# Values estimated by a neural network for real and hypothetical materials (not calculations)

tetragonal CoPt(101) covered by tetragonal YSi₂(001); ML-r2SCAN+rVV10; closest atomic contact across the interface 2.3 Å
A15 Nb₃Au(111) covered by tetragonal YSi₂(001); ML-r2SCAN+rVV10; closest atomic contact across the interface 2.5 Å
Pnma GdAlO3(100) on Pnma CaZrO3(001); ML-r2SCAN+rVV10; closest atomic contact across the interface 2.0 Å
double perovskite Ca₃WO₆(101̄) covered by tetragonal Nb₃B₂(100); ML-r2SCAN+rVV10; closest atomic contact across the interface 2.0 Å